Learned estimates of DFT results for materials that may not exist (not first-principles results).

triclinic GeBPO₅ (P1̄), vacancy on the boron sublattice (VB) by ML-HSE06 (remark: further charges may be stable) => (+/0) level relative to the valence band maximum 0.99 eV
cubic P (Fd3̄m), silver on a lattice site (AgP) by ML-HSE06 (remark: further charges may be stable) => (+/0) level relative to the valence band maximum 0.20 eV
cubic AsIrS (P2₁3), chlorine-for-sulfur substitution (ClS) by ML-HSE06 (remark: further charges may be stable) => (+/0) level relative to the valence band maximum 2.03 eV
trigonal Sc₂CF₂ (P3̄m1), phosphorus-for-carbon substitution (PC) by ML-HSE06 (remark: further charges may be stable) => (+/0) level relative to the valence band maximum 1.83 eV
Li4WO5 (P-1), interstitial H by ML-HSE06 (remark: further charges may be stable) => (+/0) level relative to the valence band maximum 4.00 eV
orthorhombic MgSeO₄ (Cmcm), lead-for-oxygen substitution (PbO) by ML-r²SCAN with HSE06 band edges (remark: further charges may be stable) => (+/0) level relative to the valence band maximum 3.25 eV
CuGePS (R3m), Ge on Cu's site by ML-r²SCAN with HSE06 band edges (remark: further charges may be stable) => (+/0) level relative to the valence band maximum 0.57 eV
monoclinic BaBeGeO₄ (P2₁/c), native barium interstitial (Baᵢ) by ML-HSE06 (remark: further charges may be stable) => (+/0) level relative to the valence band maximum 4.66 eV
rhombohedral Ca₃WO₆ (R3̄), chlorine-for-oxygen substitution (ClO) by ML-r²SCAN with HSE06 band edges (remark: further charges may be stable) => (+/0) level relative to the valence band maximum 3.80 eV
CdTe (P6422), I on Te's site by ML-r²SCAN+rVV10 with HSE06 band edges (remark: further charges may be stable) => (+/0) level relative to the valence band maximum 0.92 eV
monoclinic ZrMo₂O₈ (C2/m), hydrogen interstitial defect (Hᵢ) by ML-r²SCAN+rVV10 with HSE06 band edges (remark: further charges may be stable) => (+/0) level relative to the valence band maximum 3.49 eV
orthorhombic Ba₅Sb₄ (Cmce), tin-for-antimony substitution (SnSb) by ML-HSE06 (remark: further charges may be stable) => (+/0) level relative to the valence band maximum 0.02 eV
tetragonal ZrSiS₄ (I4₁/amd), silicon-on-zirconium antisite (SiZr) by ML-r²SCAN with HSE06 band edges (remark: further charges may be stable) => (+/0) level relative to the valence band maximum 0.37 eV
tetragonal SnS₂ (P4₂/mnm), arsenic-for-tin substitution (AsSn) by ML-r²SCAN with HSE06 band edges (remark: further charges may be stable) => (+/0) level relative to the valence band maximum 1.02 eV
orthorhombic PtSnSe (Pca2₁), bromine-for-selenium substitution (BrSe) by ML-DD-RSH-CAM (remark: further charges may be stable) => (+/0) level relative to the valence band maximum 0.54 eV